# Surrogate-model predictions for real and hypothetical materials (not calculations)

[ML-r²SCAN with HSE06 band edges] Ag₃Sn₂Ge₃P₆ (space group No. 217), C dopant on a P site (C_P), under the most favorable growth conditions for the defect (remark: further charges may be stable): formation energy (E_F = E_g/2) = 1.9 eV
[an ML model of the study of a defect (r²SCAN, against HSE06's band edges)] GeSi₂O₆ (space group No. 15), H interstitial (Hᵢ) (remark: further charges may be stable): defect formation energy (DFE) with E_F at the center of the band gap, under defect-favoring growth conditions = 1.0 eV
[ML-r²SCAN+rVV10 with HSE06 band edges] ordered Mg₀.₅Hg₀.₅SnAs₂ (space group No. 82), N dopant on an As site (N_As), under the most favorable growth conditions for the defect (remark: further charges may be stable): formation energy (E_F = E_g/2) = 2.5 eV
[ML-r²SCAN with HSE06 band edges] AlSiP (space group P3m1), S on P's site, in the growth that favours it most (remark: further charges may be stable): formation energy (E_F = E_g/2) = 0.1 eV
[ML-r²SCAN+rVV10 with HSE06 band edges] TlRe₃Se₄Cl₂ (space group No. 2), H interstitial (Hᵢ), under the most favorable growth conditions for the defect (remark: further charges may be stable): formation energy (E_F = E_g/2) = 1.6 eV
[an ML model of the study of a defect (r²SCAN, against HSE06's band edges)] B₄C (space group No. 8), Si dopant on a B site (Si_B) (remark: further charges may be stable): defect formation energy (DFE) with E_F at the center of the band gap, under defect-favoring growth conditions = 2.2 eV
[an ML model of the study of a defect (r²SCAN+rVV10, against HSE06's band edges)] SnS2 (space group C2/m), Al on Sn's site (remark: further charges may be stable): defect formation energy (DFE) with E_F at the center of the band gap, under defect-favoring growth conditions = 0.9 eV
[an ML model of the study of a defect (r²SCAN+rVV10, against HSE06's band edges)] Hg₂Mg₂BeSe₅ (space group No. 119), H interstitial (Hᵢ) (remark: further charges may be stable): defect formation energy (DFE) with E_F at the center of the band gap, under defect-favoring growth conditions = 1.2 eV
[ML-r²SCAN+rVV10 with HSE06 band edges] Ba3Sr3Sb2N2 (space group P63/mmc), K on Sr's site, in the growth that favours it most (remark: further charges may be stable): formation energy (E_F = E_g/2) = 0.5 eV
[ML-r²SCAN with HSE06 band edges] BaTi₂O₅ (space group No. 62), La dopant on a Ba site (La_Ba), under the most favorable growth conditions for the defect (remark: further charges may be stable): formation energy (E_F = E_g/2) = -1.4 eV
[ML-r²SCAN with HSE06 band edges] KTlO₂ (space group No. 166), H interstitial (Hᵢ), under the most favorable growth conditions for the defect (remark: further charges may be stable): formation energy (E_F = E_g/2) = 0.1 eV
[ML-r²SCAN with HSE06 band edges] V₂Ca₂O₇ (space group No. 15), vacancy on the Ca sublattice (v_Ca), under the most favorable growth conditions for the defect (remark: further charges may be stable): formation energy (E_F = E_g/2) = 2.5 eV
[ML-r²SCAN+rVV10 with HSE06 band edges] Zn₃In₂S₆ (space group No. 146), In self-interstitial (Inᵢ), under the most favorable growth conditions for the defect (remark: further charges may be stable): formation energy (E_F = E_g/2) = 1.3 eV
[ML-r²SCAN with HSE06 band edges] Ra3GaN3 (space group Pnma), C on N's site, in the growth that favours it most (remark: further charges may be stable): formation energy (E_F = E_g/2) = 3.1 eV
[ML-r²SCAN+rVV10 with HSE06 band edges] CsOH·3H₂O (space group No. 14), Cl dopant on an O site (Cl_O), under the most favorable growth conditions for the defect (remark: further charges may be stable): formation energy (E_F = E_g/2) = 1.0 eV
[ML-r²SCAN+rVV10 with HSE06 band edges] Na4ZnAs2 (space group R-3m), interstitial As, in the growth that favours it most (remark: further charges may be stable): formation energy (E_F = E_g/2) = 1.3 eV
[ML-r²SCAN with HSE06 band edges] BiNbO4 (space group P2/c), Bi vacancy, in the growth that favours it most (remark: further charges may be stable): formation energy (E_F = E_g/2) = 1.2 eV
[an ML model of the study of a defect (r²SCAN, against HSE06's band edges)] Li₂Ca₂MgSn₂Te₆ (space group No. 166), S interstitial (Sᵢ) (remark: further charges may be stable): defect formation energy (DFE) with E_F at the center of the band gap, under defect-favoring growth conditions = 1.7 eV
[ML-r²SCAN+rVV10 with HSE06 band edges] Na₅Ag₃S₄ (space group No. 49), N dopant on a S site (N_S), under the most favorable growth conditions for the defect (remark: further charges may be stable): formation energy (E_F = E_g/2) = 4.0 eV
[ML-r²SCAN with HSE06 band edges] ordered Hf₀.₅Ti₀.₅O₂ (space group No. 13), N dopant on an O site (N_O), under the most favorable growth conditions for the defect (remark: further charges may be stable): formation energy (E_F = E_g/2) = 2.0 eV
[ML-r²SCAN with HSE06 band edges] Ag₂MgGeS₄ (space group No. 82), F dopant on a S site (F_S), under the most favorable growth conditions for the defect (remark: further charges may be stable): formation energy (E_F = E_g/2) = 1.7 eV
[ML-r²SCAN with HSE06 band edges] Al2S3 (space group Cc), N on S's site, in the growth that favours it most (remark: further charges may be stable): formation energy (E_F = E_g/2) = 0.9 eV
[ML-r²SCAN with HSE06 band edges] Mg₂Nb₂O₇ (space group No. 2), vacancy on the O sublattice (V_O), under the most favorable growth conditions for the defect (remark: further charges may be stable): formation energy (E_F = E_g/2) = 0.0 eV
[ML-r²SCAN with HSE06 band edges] ordered Sr₀.₅Ca₁.₅Ge (space group No. 26), Li dopant on a Sr site (Li_Sr), under the most favorable growth conditions for the defect (remark: further charges may be stable): formation energy (E_F = E_g/2) = 0.5 eV
[ML-r²SCAN+rVV10 with HSE06 band edges] TlGaSe2 (space group I-42d), Se vacancy, in the growth that favours it most (remark: further charges may be stable): formation energy (E_F = E_g/2) = 1.5 eV
[ML-r²SCAN with HSE06 band edges] Cu₂ZnSiTe₄ (space group No. 7), vacancy on the Te sublattice (V_Te), under the most favorable growth conditions for the defect (remark: further charges may be stable): formation energy (E_F = E_g/2) = 2.4 eV
[ML-r²SCAN with HSE06 band edges] PbUO₄ (space group No. 57), Gd dopant on a Pb site (Gd_Pb), under the most favorable growth conditions for the defect (remark: further charges may be stable): formation energy (E_F = E_g/2) = 0.1 eV
[ML-r²SCAN+rVV10 with HSE06 band edges] CdZnSe2 (space group Cm), V on Zn's site, in the growth that favours it most (remark: further charges may be stable): formation energy (E_F = E_g/2) = 0.8 eV
[an ML model of the study of a defect (r²SCAN, against HSE06's band edges)] Mg₃GeO₅ (space group No. 12), Ga dopant on a Ge site (Ga_Ge) (remark: further charges may be stable): defect formation energy (DFE) with E_F at the center of the band gap, under defect-favoring growth conditions = 0.4 eV
[ML-r²SCAN with HSE06 band edges] Bi14Mo5O36 (space group C2), Ge on O's site, in the growth that favours it most (remark: further charges may be stable): formation energy (E_F = E_g/2) = 2.6 eV
[an ML model of the study of a defect (r²SCAN, against HSE06's band edges)] ZnWN₂ (space group No. 194), H interstitial (Hᵢ) (remark: further charges may be stable): defect formation energy (DFE) with E_F at the center of the band gap, under defect-favoring growth conditions = 2.8 eV
[ML-r²SCAN+rVV10 with HSE06 band edges] Sr3Se2Cl2 (space group I213), Cl on Se's site, in the growth that favours it most (remark: further charges may be stable): formation energy (E_F = E_g/2) = -0.6 eV